monoclinic Y6As3P2Se (C2/m, monoclinic), (11-2)-oriented surface by an ML model of the study of adsorption in HSE06+D4 (starting from r2SCAN+rVV10's structures) -> S adsorption energy (HSE06+D4) -1.17 eV